Please note that all values here are machine-learned estimates of the indicated method's results, not actual calculations or measurements. Some random noise has been added.

The table lists the ML-estimated HSE06 incremental binding energy (separate cluster and interstitial minus the combined complex, all neutral) for an extra Ta atom between lattice sites bound to a complex of one vacancy and one P on adjoining lattice sites in silicon as 3.07 eV.
With the ML-estimated HSE06 functional, the attachment energy (one extra neutral interstitial joining a neutral cluster, positive if bound) for the vacancy-dopant cluster Te3V in Si after capturing one Na atom in an interstitial position works out to about 1.3 eV.
The entry for the C_i defect attached to a vacancy whose nearest neighbours include four Te in Si (Fd-3m) records the ML-estimated HSE06 trap binding energy (last interstitial only, all species neutral, positive if trapped) as 1.3 eV.
Within ML-estimated HSE06, the binding energy (separated minus paired, all defects neutral) for a single Re atom replacing Ge with Se occupying one Ge site as its nearest neighbour in SiGe, ordered as zinc blende (the real alloy is random) comes to 1.78 eV.
Applied to the nearest-neighbour pair of substitutional Ru on the Si site and La occupying one Si site in silicon (remark: all defects neutral), ML-estimated HSE06 gives the pairwise binding energy as 1.87 eV.
Note on a defect pair in SiGe, ordered as zinc blende (the real alloy is random) with an interstitial O atom next to Li at an interstitial site: binding energy (neutral pair relative to its separate neutral parts, positive if bound) with ML-estimated HSE06 is 0.8 eV.
For reference, the ML-estimated HSE06 pairwise binding energy for a pair of adjacent defects in SiGe (F-43m) comprising the Ru-on-Si substitution and a single Ba atom replacing Si (remark: all defects neutral) is about 0.6 eV.
The ML-estimated HSE06 functional places the neutral-interstitial binding energy for a single N interstitial trapped by a dopant-vacancy complex of composition In3V in Si at about 3.0 eV.
For the interstitial trapping energy (energy before capture minus energy after, neutral charge states throughout) of Si containing one Fe atom in an interstitial position attached to a vacancy with three Sb on neighbouring lattice sites, ML-estimated HSE06 yields 1.8 eV.
For silicon containing the Sb-on-Si substitution and an extra vanadium atom between lattice sites as nearest neighbours, ML-estimated HSE06 gives the pair binding strength (energy by which the neutral pair lies below its separate neutral constituents) as 0.90 eV.
The ML-estimated HSE06 value of the pair binding strength (energy by which the neutral pair lies below its separate neutral constituents) for Au on the Si sublattice in the first coordination shell of Zr on the Ge sublattice in SiGe (F-43m) is about 1.0 eV.
The ML-estimated HSE06 data give the incremental interstitial binding energy for Pd at an interstitial site held at a vacancy with four N on neighbouring lattice sites in silicon (remark: all defects neutral) as 0.6 eV.
The total neutral-cluster binding energy for a cluster of one Si and three Bi substituted next to a vacancy in Ge (Fd-3m), according to ML-estimated HSE06, is about 4.7 eV.
Within the ML-estimated HSE06 approximation, the capture energy (drop in energy on adding one neutral interstitial to the neutral cluster) for a single Ti interstitial attached to a vacancy decorated with one P on adjacent substitutional sites in germanium takes the value 3.54 eV.
The ML-estimated HSE06 value of the overall binding energy for the ZnN2V cluster in silicon (remark: all defects neutral) is about 6.5 eV.
For reference, the ML-estimated HSE06 defect-defect binding energy for a substitutional Zn atom as a nearest neighbour of Nb occupying one Si site in silicon (remark: all defects neutral) is about 1.5 eV.
Next is Sc substituting for Ge next to one Mn atom in an interstitial position in SiGe, ordered as zinc blende (the real alloy is random), where ML-estimated HSE06 puts the pair binding energy (energy of the isolated neutral defects minus that of the neutral pair) at 1.8 eV.
The ML-estimated HSE06 functional places the total binding energy (fully separated minus clustered, neutral charge states throughout) for the dopant-decorated vacancy ZnS3V in Si at 10.21 eV.
